Q: What does ML-r²SCAN+rVV10 give for SnMn3Ge2P9 (space group Pm, monoclinic)?
A: The predicted band gap with spin-orbit coupling is 0.0 eV.

Q: What does ML-r²SCAN give for Ni8Nb2Pd (space group C2/m)?
A: The predicted band gap with spin-orbit coupling is 0.0 eV.

Q: What does ML-r²SCAN give for ZrPd15Y4 (space group P4/mmm, tetragonal)?
A: The predicted band gap with spin-orbit coupling is 0.0 eV.

Q: What does ML-GW (G0W0 from r²SCAN) give for BaNb2O3(PO4)2 (space group R-3c)?
A: The predicted band gap with spin-orbit coupling is 4.9 eV.

Task: estimate the ML-r²SCAN result for PbNa4Cl6 (space group Cmcm, orthorhombic).
Answer: predicted band gap with spin-orbit coupling 3.9 eV

Task: estimate the ML-r²SCAN result for Pd2Rh3Zr2 (space group C2/m, monoclinic).
Answer: predicted band gap with spin-orbit coupling 0.0 eV

Task: estimate the ML-HSE result for Bi8Nd11Na17O36 (space group Cm, monoclinic) (remark: 4f levels left out).
Answer: predicted band gap with spin-orbit coupling 2.2 eV

Q: What does ML-r²SCAN give for V4TeInC2 (space group P-6m2, hexagonal)?
A: The predicted band gap with spin-orbit coupling is 0.0 eV.

Q: What does ML-r²SCAN give for GaCdNi3Ge (space group P-6m2, hexagonal)?
A: The predicted band gap with spin-orbit coupling is 0.0 eV.

Q: What does ML-HSE give for OsNa4H6 (space group R-3c, rhombohedral)?
A: The predicted band gap with spin-orbit coupling is 3.2 eV.

Q: What does ML-r²SCAN give for W3Sc2Si4 (space group P21/c, monoclinic)?
A: The predicted band gap with spin-orbit coupling is 0.0 eV.

Q: What does ML-r²SCAN give for TaNb6O12 (space group R-3, rhombohedral)?
A: The predicted band gap with spin-orbit coupling is 0.0 eV.

Q: What does ML-r²SCAN+rVV10 give for Cu2RbBrCl2 (space group P21/m, monoclinic)?
A: The predicted band gap with spin-orbit coupling is 2.1 eV.

Q: What does ML-HSE give for InTmF6 (space group P1, triclinic) (remark: 4f levels left out)?
A: The predicted band gap with spin-orbit coupling is 7.6 eV.

Q: What does ML-r²SCAN+rVV10 give for Sr4ScSnSb8Pt6 (space group P-4m2)?
A: The predicted band gap with spin-orbit coupling is 0.0 eV.

Q: What does ML-HSE06+D3 give for AgLiK2TeSe (space group P2/m, monoclinic)?
A: The predicted band gap with spin-orbit coupling is 2.0 eV.